Calculated results with some random noise added

Crystal & Symmetry & System & Functional & Remark & Result \\
\hline
bixbyite scandium oxide & - & vacancy-aluminum pair (V_O–Al_Sc) & approximate HSE06 & at or just beyond a band edge in HSE06 & transition level above valence band (-1/-2) 5.39 eV \\
HfO2 (hafnium oxide) & Pca21, orthorhombic & zirconium-carbon pair (Zr_Hf–C_O) & approximate HSE06 & - & transition level above valence band (+3/+1) 3.27 eV \\
3C-silicon carbide & - & chlorine interstitial migration, 1- charge state & approximate HSE06 & At the lowest form or the saddle a carrier is only weakly bound, and spreads over much of the supercell & migration barrier (in all three dimensions) 1.8 eV \\
β-gallium oxide & - & tantalum interstitial migration, 5+ charge state & approximate r2SCAN & In r2SCAN a form with the displaced host atom further from the guest, or the host further rearranged, lies up to 0.3 eV below the lowest compact form; The r2SCAN search in 240 sites also met a path whose top is at only about 1.6 eV & migration barrier (along [0 1 0]) 2.01 eV \\
rutile tin dioxide & - & hydrogen-vacancy pair (H_i–V_Sn) & approximate HSE06 & v_Sn–H_i(+1) can rearrange into a lower defect; the host may rearrange around v_Sn–H_i(+1); the host may rearrange around v_Sn–H_i(0); v_Sn–H_i can rearrange into a lower defect & transition level above valence band (+1/0) 1.36 eV \\
h-boron nitride & P63/mmc, hexagonal & vacancy-nitrogen pair (V_B–N_B) & approximate HSE06 & N_B–v_B(+2) may not be converged & transition level below conduction band (+2/+1) 4.28 eV \\
diamond-cubic germanium & - & hydrogen-bismuth pair (H_i–Bi_Ge) & approximate HSE06 & - & binding energy (positive if they attract) (Bi_Ge(+1) + H_i(-1) → Bi_Ge–H_i(0)) 1.11 eV \\
zinc blende Si0.5Ge0.5 & - & fluorine-arsenic pair (F_i–As_Si), ordered mixed crystal & approximate HSE06 & F_i can rearrange into a lower defect & binding energy (positive if they attract) (As_Si(+1) + F_i(-1) → As_Si–F_i(0)) 0.2 eV \\